formula, space group, case, method, remark, result
C10H13ClTe2O4, "P21, No. 4", -, ML-r²SCAN+rVV10, -, electron effective mass m* 4.0 m_0
Ag3BiAl2Se6, "I-4, No. 82", V_Se, ML-HSE06 hybrid DFT, further charges may be stable, acceptor ionization energy (0/−) 1.27 eV
I-42d SiO2(100) on P63/mmc MoTe2(0001), -, -, ML-r²SCAN+rVV10 with HSE06 band edges, -, valence-band edge of SiO2 above that of MoTe2 -4.43 eV
Na2CuMnO4, "P2/m, No. 10", temperature: 300, ML-r2SCAN meta-GGA, -, "average lattice thermal conductivity κL at 300 K without isotope scattering (Boltzmann transport equation, r2SCAN) 10.5 W/mK"
YMnRuC2, "I-4m2, No. 119", -, ML-r2SCAN meta-GGA, -, formation enthalpy -0.20 eV atom⁻¹
Li3AgSe2, Ibam, -, ML-r2SCAN meta-GGA, -, "average lattice thermal conductivity κL at 300 K without isotope scattering (Boltzmann transport equation, r2SCAN) 2.14 W/mK"
GdReO4(CO3), "Pca21, No. 29", (100) surface, ML-r²SCAN+rVV10, -, E_vac − E_VBM 8.28 eV
alpha-Ta, -, dilute limit of Ca doping, ML-r2SCAN meta-GGA, -, enthalpy of solution from the pure element 3.01 eV
Pb(111) contact to ML TiS3, -, -, ML-r²SCAN+rVV10, -, unrelaxed work of separation W_sep 0.50 J/m2
V(110)–ThO2(111) (fluorite structure) interface, -, -, ML-r²SCAN+rVV10, this method failed a lab check, work of separation W_sep 1.87 J/m2
Fr2ThO3, "C2/m, No. 12", -, ML-r2SCAN meta-GGA, -, predicted Eg 3.13 eV
Sr3CaPtSe5, P-31c, -, ML-r²SCAN and r²SCAN+rVV10, -, high-frequency dielectric constant 6.46
CsCOF3, "P21/c, No. 14", -, ML-r2SCAN meta-GGA, -, high-frequency dielectric constant 2.03
BaPt2Nb2, "C2/m, No. 12", -, ML-HSE06 hybrid DFT, -, predicted Eg 0.00 eV
Rh2(SeO3)3, "P63/m, No. 176", -, ML-r²SCANh, -, high-frequency dielectric constant 4.17
C5H13Al3Pd3, "P-1, No. 2", -, ML-r²SCAN+rVV10, -, mh* 2.43 m_0
bismuth in nickel at 450 K, -, -, ML-r2SCAN meta-GGA, -, free energy of solute segregation to grain boundaries -1.16 eV
Fe4Cu3O9, P4122, -, ML-r²SCAN+U, -, predicted Eg 1.28 eV
"manganese-germanium-tellurium glass (18 at.% Mn, 35 at.% Ge and 47 at.% Te)", -, -, ML-r²SCAN with HSE06's shift, a learned potential made the glass; this method failed a lab check, predicted optical gap E_opt from Tauc extrapolation 0.67 eV
Er3Si5 on O-terminated diamond(001), -, -, ML-r2SCAN meta-GGA, -, interfacial energy γ -3.76 J/m2
Au3ScO6, "P-1, No. 2", Cl_O, ML-HSE06 hybrid DFT, further charges may be stable, trap level Et − Ev (+/0) 1.67 eV
YMnTi2Ge2, "P4mm, No. 99", -, ML-r2SCAN meta-GGA, -, modulus of rigidity 59 GPa
Zr4ZnB2C, "P-6m2, No. 187", -, ML-r2SCAN meta-GGA, -, resistivity ρ at 300 K 56 μΩ·cm
Bi8Te3, R-3m, (01-15) surface, ML-r²SCAN+rVV10, -, surface energy 0.49 J/m2
amorphous Ta74Ge26 oxide, -, -, ML-HSE06 hybrid DFT, a learned potential made the glass, predicted gap with tail states 4.69 eV
crystalline Ti on amorphous ZrO2 with 7 O/nm² between them, -, -, ML-r2SCAN meta-GGA, a learned potential made the glass, unrelaxed work of separation 4.06 J/m2
CrHf, P4/mmm, -, ML-r2SCAN meta-GGA, -, bulk modulus B0 99 GPa
Nb14.3Hf11.2Zr8.5O48.2N17.8 glass, -, -, ML-r2SCAN meta-GGA, a learned potential made the glass, low-frequency dielectric constant 26.3
Sr3UO6, R-3, -, ML-HSE06 hybrid DFT, without LO-TO splitting, highest optical phonon frequency at Γ 715 cm^-1
PtTe2 contact to ML GaSe, -, -, ML-r²SCAN+rVV10 with HSE06 band edges, this method failed a lab check, φBn 0.98 eV
Al3GaSn3, "C2, No. 5", -, ML-r2SCAN meta-GGA, -, unscreened plasma frequency 5.44 eV
IrGe on a β-Ga2O3(100) substrate, -, -, ML-r²SCAN with HSE06 band edges, this method failed a lab check, φBn 0.59 eV